Task: estimate the ML-r2SCAN+rVV10 with HSE06 band edges result for CuPd(110) on NaF(110) (rock salt structure).
Answer: electron barrier height 3.93 eV

Q: What does ML-r2SCAN+rVV10 with HSE06 band edges give for Zn(0001) on In2O3(110) (bixbyite structure)?
A: The electron barrier height is -0.18 eV.

Task: estimate the ML-r2SCAN+rVV10 with HSE06 band edges result for YPO4(100) with a Ta(110) overlayer.
Answer: electron barrier height 3.20 eV

Q: What does ML-r2SCAN+rVV10 with HSE06 band edges give for α-silicon nitride-structured Si3N4(10−10) with a Cd(0001) overlayer?
A: The electron barrier height is 3.93 eV.

Q: What does ML-r2SCAN+rVV10 with HSE06 band edges give for Rh(001) on In2O3(0001) (corundum structure)?
A: The electron barrier height is -0.16 eV.

Task: estimate the ML-r2SCAN+rVV10 with HSE06 band edges result for SrHfO3(001) with a Fe(110) overlayer.
Answer: electron barrier height 1.64 eV

Q: What does ML-r2SCAN+rVV10 with HSE06 band edges give for NiAl(110) on ZnO(10−10) (wurtzite structure)?
A: The electron barrier height is -0.05 eV.

Q: What does ML-r2SCAN+rVV10 with HSE06 band edges give for SrF2(111) with a Pt(001) overlayer?
A: The electron barrier height is 4.63 eV.